Machine-learning estimates (not simulated directly)

Calculations on Tl3PO4 (thallium(I) phosphate) (Imm2, orthorhombic) with ML-HSE06 yield an estimated smallest same-k valence-to-conduction gap with SOC of 3.4 eV. With ML-r²SCAN, we obtain for Ca7Sc12Sn4Au16Cl (P-4m2, tetragonal) an A^U of 0.27. Calculations on MgSn3 (I4/mmm, tetragonal) with ML-r²SCAN yield a worst-axis ρ_0λ of 10 ×10⁻¹⁶ Ω m². Calculations on La(0001) [P6_3/mmc]/CoSi2(111) [Fm-3m] with ML-r2SCAN+rVV10 yield a ΔΦ (La relative to CoSi2) of -1.9 eV.